Crystal	Space group	System	Method	Remark	Result
(100) LaYRh surface	#14	-	ML-r2SCAN	-	work function 2.72 eV
GeTaN3	C2/m	-	ML-r2SCAN	-	shear modulus 82 GPa
Nb2TeSe3I4	#8	point defect Fe_i	an ML model of the study of a defect (r²SCAN+rVV10, against HSE06's band edges)	further charges may be stable	defect's formation energy in mid-gap, under the growth that favours it 1.97 eV
(100) SrCuMn2O5 surface	#60	-	ML-r2SCAN	-	surface energy 1.03 J/m²
Si11H14ClOF	#11	-	ML-r²SCAN+rVV10	-	mean electron effective mass 1.51 electron masses
amorphous silicon aluminum oxynitride (Al/(Si+Al) = 0.19, N/(N+O) = 0.08)	-	-	ML-HSE06	a learned potential made the glass	predicted gap with tail states 5.38 eV
Ti8Te2Se	C2/m	-	ML-r2SCAN	-	plasma frequency 1.58 eV
PtScF7	#14	point defect S_F, at the chemical potential limit most favorable to the defect	ML-r²SCAN with HSE06 band edges	further charges may be stable	formation energy with Fermi level in mid gap 4.51 eV
tetragonal mercuric iodide (001)/rhombohedral KPrTe2(10-14) heterojunction	-	-	ML-r²SCAN+rVV10 with HSE06 band edges	4f levels left out	valence offset (film less substrate) -1.44 eV
Hf5Co4Zn	#44	-	ML-r2SCAN	-	bulk modulus 143 GPa
amorphous Sb49Al36Y15 oxide	-	-	an ML model of a learned potential	-	density 4.29 g/cm³
Mg6Sc3IrRh5Au6	#59	-	ML-r2SCAN	-	bulk modulus 131 GPa